Machine-learning estimates for real and hypothetical materials (not calculations):

We ran ML-r2SCAN with HSE06 band edges on substitutional O on the Ge site (O_Ge) in K₈GeSe₆ [Pna2₁] (remark: further charges may be stable) and found that its (0/-) thermodynamic transition level above the valence band edge is 1.70 eV. When a N antisite on the Ga site (N_Ga) in Ga₃GdN₄ [P1̄] is calculated with ML-r2SCAN with HSE06 band edges (remark: further charges may be stable), the (0/-) thermodynamic transition level above the valence band edge is 2.05 eV. When substitutional Zn on the Al site (Zn_Al) in GaAl₂As₃ [Cc] is calculated with ML-HSE06 (remark: further charges may be stable), the (0/-) thermodynamic transition level above the valence band edge is 0.02 eV. We ran ML-HSE06 on substitutional Mg on the In site (Mg_In) in ordered In₀.₇₅Al₀.₂₅As [P4̄3m] (remark: further charges may be stable) and found that its (0/-) thermodynamic transition level above the valence band edge is 0.04 eV. We ran ML-r2SCAN with HSE06 band edges on N on O's site in SrTeO3 [P21/m] (remark: further charges may be stable) and found that its (0/-) thermodynamic transition level above the valence band edge is 1.68 eV. We ran ML-HSE06 on substitutional Ge on the O site (Ge_O) in zircon-type holmium orthoarsenate (remark: further charges may be stable; 4f levels left out) and found that its (0/-) thermodynamic transition level above the valence band edge is 4.38 eV. When B vacancy in YB52P13 [C2] is calculated with ML-DD-RSH-CAM (remark: further charges may be stable), the (0/-) thermodynamic transition level above the valence band edge is 1.20 eV. When S on N's site in Ca5Si2N6 [C2/m] is calculated with ML-r2SCAN with HSE06 band edges (remark: further charges may be stable), the (0/-) thermodynamic transition level above the valence band edge is 2.98 eV. When a vacancy on the Nb sublattice (V_Nb) in Sr₄GaNbO₈ [P2₁/c] is calculated with ML-r2SCAN with HSE06 band edges (remark: further charges may be stable), the (0/-) thermodynamic transition level above the valence band edge is 1.60 eV. We ran ML-r2SCAN+rVV10 with HSE06 band edges on S on Te's site in Au3NbTe4 [P-43m] (remark: further charges may be stable) and found that its (0/-) thermodynamic transition level above the valence band edge is 1.45 eV. We ran ML-r2SCAN with HSE06 band edges on N on Se's site in Cu3VSe4 [P-43m] (remark: further charges may be stable) and found that its (0/-) thermodynamic transition level above the valence band edge is 0.41 eV. When a native I interstitial (Iᵢ) in LiI·H₂O [Cmcm] is calculated with ML-r2SCAN with HSE06 band edges (remark: further charges may be stable), the (0/-) thermodynamic transition level above the valence band edge is 1.94 eV. When a native As interstitial (Asᵢ) in K₃GaAs₂ [P1̄] is calculated with ML-HSE06 (remark: further charges may be stable), the (0/-) thermodynamic transition level above the valence band edge is 0.64 eV. When interstitial Zr in Ra2Gd4Zr5O18 [R-3c] is calculated with ML-HSE06 (remark: further charges may be stable), the (0/-) thermodynamic transition level above the valence band edge is 4.77 eV. When substitutional O on the P site (O_P) in manganese tetraphosphide (MnP₄) [P1̄] is calculated with ML-r2SCAN with HSE06 band edges (remark: further charges may be stable), the (0/-) thermodynamic transition level above the valence band edge is 1.15 eV. We ran ML-r2SCAN with HSE06 band edges on W on Sb's site in Li3SbO4 [P2/c] (remark: further charges may be stable) and found that its (0/-) thermodynamic transition level above the valence band edge is 4.81 eV.